Surrogate-model predictions

When diffusing Ge interstitials in charge state +4 in SnO2 (rutile) is calculated with ML-r2SCAN, the rate-limiting migration barrier is 0.45 eV.